Calculated results with some random noise added

approximate HSE06 gives Si replacing a Hf atom next to substitutional Y on the Hf sublattice in monoclinic HfO2 a binding energy with pair and constituents neutral of 0.69 eV.
approximate HSE06 gives a complex of phosphorus at a silicon site and a silicon vacancy in β-Si3N4 in P63/m (remark: the host may rearrange around P_Si–v_Si(0); P_Si–v_Si can rearrange into a lower defect; v_Si can rearrange into a lower defect) a binding energy (positive if they attract) (between neutral defects) of 5.86 eV.
approximate HSE06 gives the nearest-neighbour pair of one O atom in an interstitial position and one P atom in place of a host Si atom in zinc-blende SiGe (an ordered alloy) (remark: P_Si–O_i(+1) can rearrange into a lower defect; P_Si(+1) can rearrange into a lower defect) a Fermi-level-dependent binding energy at mid-gap of 0.18 eV.
approximate HSE06 predicts that a complex of a vacancy left by a missing Ga atom and the Al-on-Ga substitution at nearest-neighbour separation in wurtzite GaN has a pair binding energy at total charge -1 of -0.26 eV.